Machine-learning estimates, not calculations

At the ML-HSE06 level, interstitial gold diffusion in GaN [P6₃mc, #186] (wurtzite, singly negative) shows a migration barrier of 0.9 eV.
According to ML-predicted HSE06, the fluorine-magnesium pair (F(C)–Mg(C)) in diamond (C) has a binding energy (positive if they attract) (F_C(+1) + Mg_C(+1) → F_C–Mg_C(+2)) of 5.13 eV.